Estimated by a model fitted to DFT

According to estimated HSE06, a complex of S substituting for O and Li at a site normally held by Hf at nearest-neighbour separation in monoclinic HfO2 (remark: shallow levels aren't counted) has a +1/-1 thermodynamic level below the CBM of 3.08 eV.
At the ML-estimated HSE06 level, the N-on-O substitution adjacent to one As atom in place of a host O atom in α-Al2O3 shows a binding energy (positive if they attract) (As_O(-1) + N_O(-1) → As_O–N_O(-2)) of -0.3 eV.
According to ML-HSE06, K on Si's site next to interstitial Na in α-quartz SiO2 (space group P3221) has a complex binding energy, K_Si(+1) + Na_i(+1) → K_Si–Na_i(+2) of 0.03 eV.
At the ML-predicted HSE06 level, the 1NN complex of Sr on the C sublattice with Cl substituting for C in 4H-SiC shows an energy lowering upon pairing, Cl_C(+2) + Sr_C(-2) → Cl_C–Sr_C(0) of 2.04 eV.